Surrogate-model predictions (not first-principles results):

Calculations on BaSnF₆(101̄0) deposited on CaAl₄O₇(110) with ML-r²SCAN+rVV10 with HSE06 band edges yield a valence offset (film less substrate) of -3.37 eV.